{"formula": "Sn3Se4", "sg": "P21/c, No. 14", "case": "Se vacancy hopping, ion charge: -2, path: the easiest", "xc": "ML-HSE06 on a learned potential's paths", "migration barrier [eV]": 0.81}